# Output of a DFT surrogate for real and hypothetical materials (not calculations)

Compound & Method & Remark & Formation energy [eV atom⁻¹] \\
\hline
a-Se₀.₇₇Al₀.₁₃Ga₀.₁ & ML-r²SCAN+D3 & a learned potential made the glass & -0.3 \\
a-Se₀.₆₆Sb₀.₂₁Si₀.₀₇Ga₀.₀₆ & ML-r²SCAN+D3 & a learned potential made the glass & -0.3 \\
a-Si₀.₇₃Mg₀.₂₇O₁.₇₃ & ML-DFT-r2SCAN & a learned potential made the glass & -2.9 \\
a-Ta₀.₅₆Si₀.₃₂La₀.₁₂O₂.₂₂ & ML-DFT-r2SCAN & a learned potential made the glass & -3.0 \\
amorphous silicon yttrium lanthanum oxynitride (Si₀.₇Y₀.₂₁La₀.₀₉O₁.₀₀₃N₀.₅₆₄) & ML-DFT-r2SCAN & a learned potential made the glass & -2.5 \\
a-Se₀.₄Si₀.₂₇Al₀.₁₈As₀.₁₅ & ML-r²SCAN+D3 & a learned potential made the glass & -0.5 \\
amorphous silicon aluminum oxynitride (Si₀.₆₇Al₀.₃₃O₁.₂₈₉N₀.₃₆₄) & ML-DFT-r2SCAN & a learned potential made the glass & -2.5 \\
a-Y₀.₄₃Sc₀.₃₂Al₀.₂₅Ox & ML-DFT-r2SCAN & a learned potential made the glass & -3.5 \\